Output of a DFT surrogate for known or invented materials (not simulated directly):

Q: What does ML-r²SCAN give for the (210) RhPd2ScMg4 surface (Pm-3m)?
A: The specific surface energy is 1.3 J/m².

Q: What does ML-r²SCAN give for the (13-41) Cd3Ag6Sb4Se9S3 surface (R3)?
A: The specific surface energy is 0.3 J/m².

Q: What does ML-r²SCAN give for the (110) SeS2 surface (Ima2)?
A: The specific surface energy is 0.1 J/m².

Task: estimate the ML-r²SCAN result for the (310) Zr12Ru4Ca surface (Im-3).
Answer: specific surface energy 1.7 J/m²

Q: What does ML-r2SCAN+rVV10 give for the (010) TlKGe2Te4 surface (P21/c)?
A: The specific surface energy is 0.3 J/m².

Task: estimate the ML-r2SCAN+rVV10 result for the (2-1-13) Os3Cu9Mn4Nb4Ge4 surface (R3).
Answer: specific surface energy 2.2 J/m²

Q: What does ML-r2SCAN+D4 give for the (100) ZrSe3 surface (Cmcm)?
A: The specific surface energy is 0.3 J/m².

Q: What does ML-r²SCAN give for the (01-2) surface of MnLa8Hf7N16 (P1)?
A: The specific surface energy is 1.3 J/m².